Approximate values from a learned model for known or invented materials (not calculations)

With ML-r2SCAN, we obtain for a neutral Cu vacancy in Cu9GeSb2Te4S (space group P-421m) (Cu-rich) a formation energy of 0.08 eV. Calculations on Na(110)/β-gallia-structured Ga2O3(010) with ML-r2SCAN+rVV10 with HSE06 band edges yield an electron barrier of 0.58 eV. Calculations on amorphous Al29.6W6.5O63.9 with ML-r2SCAN with HSE06's shift (remark: a learned potential made the glass; this method failed a lab check) yield an estimated Tauc gap of 4.35 eV. With ML-r2SCAN, we obtain for the YCo5/Ge(110) interface an interface energy of 0.34 J/m². With ML-r2SCAN+U+rVV10, we obtain for MnAs2O4 (space group C2) a hole mass of 5.7 m_e. Calculations on Zn0.4375Mg0.5625Te/Hg0.125Cd0.875Te on CdTe(001) with ML-HSE06 + spin-orbit coupling (remark: this method failed a lab check) yield a hole barrier from the first layer into the second of -0.34 eV. With ML-HSE06 + spin-orbit coupling, we obtain for In0.5Ga0.5P/Al0.6875Ga0.3125As0.9375P0.0625 on GaAs(001) (remark: this method failed a lab check) an electron barrier from the first layer into the second of 0.09 eV. Calculations on the junction between Al0.875Ga0.125As0.625P0.375 and Zn0.4375Cd0.5625S, coherently strained to (001)-oriented In0.5625Al0.4375P with ML-HSE06 + spin-orbit coupling (remark: this method failed a lab check) yield an electron barrier from the first layer into the second of -0.40 eV.